# ML estimates

Task: estimate the ML-r2SCAN+D3 result for Ta11Ga9Te80 glass (remark: a learned potential made the glass).
Answer: formation energy -0.10 eV/atom

Q: What does ML-r²SCAN give for Si0.91Ta0.09O1.022N0.682 glass (remark: a learned potential made the glass)?
A: The formation energy is -2.05 eV/atom.

Q: What does ML-r2SCAN+D3 give for Ge50As50 glass (at.%) (remark: a learned potential made the glass)?
A: The formation energy is -0.08 eV/atom.

Q: What does ML-r²SCAN give for Si0.58Sr0.33Y0.09O1.142N0.322 glass (remark: a learned potential made the glass)?
A: The formation energy is -2.72 eV/atom.

Task: estimate the ML-r²SCAN result for amorphous Al55Ta33Si12 oxide (remark: a learned potential made the glass).
Answer: formation energy -3.03 eV/atom

Q: What does ML-r²SCAN give for (Al2O3)0.408(SrO)0.324(SiO2)0.268 glass (remark: a learned potential made the glass)?
A: The formation energy is -3.17 eV/atom.

Task: estimate the ML-r²SCAN result for (SiO2)0.687(Al2O3)0.227(MgO)0.086 glass (remark: a learned potential made the glass).
Answer: formation energy -2.98 eV/atom

Q: What does ML-r²SCAN give for Ga0.6Ta0.4O1.2N0.467 glass (remark: a learned potential made the glass)?
A: The formation energy is -2.05 eV/atom.